Calculated results with some random noise added

[approximate HSE06] monoclinic ZrO2 (P21/c), La occupying one Zr site and a vacancy on the O sublattice side by side: defect-pair binding energy for La_Zr(-1) + v_O(0) → La_Zr–v_O(-1) = -0.21 eV
[approximate HSE06] ferroelectric orthorhombic HfO2, C at an O site next to Y on the Hf site: binding energy (attraction positive) for C_O(0) + Y_Hf(-1) → C_O–Y_Hf(-1) = 0.07 eV
[approximate HSE06] wurtzite AlN, Be occupying one Al site as a nearest neighbour of substitutional C on the N site (remark: Be_Al–C_N(+6) can rearrange into a lower defect; Be_Al–C_N(+6) may not be converged; C_N(+5) may not be converged): binding energy with the Fermi level at the valence band's top = 3.96 eV
[approximate HSE06] hexagonal La2O3, germanium replacing a lanthanum atom next to nitrogen on the oxygen site: binding energy associated with Ge_La(+1) + N_O(-1) → Ge_La–N_O(0) = 1.19 eV
[approximate HSE06] zinc-blende GaAs (F-43m), As substituting for Ga next to B at a Ga site: pair binding energy at total charge 0 = 0.66 eV
[approximate HSE06] h-BN (P63/mmc), B-on-N substitution and N on the B sublattice on neighbouring sites: defect-pair binding energy for B_N(-2) + N_B(0) → B_N–N_B(-2) = 8.6 eV
[approximate HSE06] rock-salt MgO, F atom occupying an O site next to a H atom at an interstitial site: binding energy for E_F pinned at mid-gap = -0.44 eV
[approximate HSE06] silicon, C on the Si sublattice and C at a site normally held by Si on neighbouring sites: Fermi-level-dependent binding energy at the conduction band's bottom = -0.94 eV
[approximate HSE06] cuprite Cu2O, Cl on O's site next to Zn on Cu's site (remark: the host may rearrange around Cl_O(-1)): energy lowering upon pairing, Cl_O(-1) + Zn_Cu(+1) → Cl_O–Zn_Cu(0) = 1.33 eV
[approximate HSE06] wurtzite GaN, Mg on Ga's site next to interstitial Be: pair binding energy at total charge +1 = 1.16 eV
[approximate HSE06] quartz-type GeO2, nearest-neighbor pair of Si in place of one Ge atom and Al substituting for Ge: binding energy associated with Al_Ge(+1) + Si_Ge(0) → Al_Ge–Si_Ge(+1) = -0.21 eV
[approximate HSE06] zinc-blende CdTe, vacant Te site directly beside Cl on the Te sublattice: defect-pair binding energy for Cl_Te(+1) + v_Te(+2) → Cl_Te–v_Te(+3) = -0.59 eV